crystal & symmetry & functional & volume-normalised absorption cross-section of a small spherical particle in water over 400–700 nm [μm²/μm³] \\
\hline
AgBi$_4$Pd$_{15}$ & P4/mmm, #123 & ML-r2SCAN & 12.3 \\
IrPtSe$_6$ & I4/mmm, #139 & ML-r2SCAN & 13.7 \\